Surrogate-model predictions

We ran surrogate DFT-HSE06 on the Si-Ti pair (Si_Ce–Ti_Ce) in ceria (CeO2) (remark: shallow levels aren't counted) and found that its (0/1−) CTL above the VBM is 3.23 eV. We ran estimated DFT-HSE06 on F on C's site next to S on C's site in 4H-SiC in P63mc (remark: shallow levels aren't counted) and found that its (3+/2+) CTL below the CBM is 1.29 eV. When the Be-Sb pair (Be_B–Sb_B) in h-boron nitride is calculated with surrogate DFT-HSE06 (remark: shallow levels aren't counted), the (1+/0) CTL above the VBM is 3.2 eV. When O on N's site next to Y on Si's site in β-Si3N4 in P63/m is calculated with surrogate DFT-HSE06 (remark: shallow levels aren't counted), the (1+/0) CTL above the VBM is 0.18 eV.